{"compound": "CuO2Sr", "space_group": "#6", "system": "Sr vacancy migration, ion charge: 2, path: the easiest", "method": "ML-HSE06 on a learned potential's paths", "migration barrier [eV]": 1.39}
{"compound": "C12H12BrIO2", "space_group": "#2", "method": "ML-r2SCAN+rVV10", "hole mass [m_e]": 7.2}